Estimated by a model fitted to DFT

α-Al2O3, Sn at an Al site next to a Li_i interstitial
functional: ML-predicted HSE06
remark: shallow levels aren't counted
energy of the 0/-2 transition below the conduction band bottom: 0.59 eV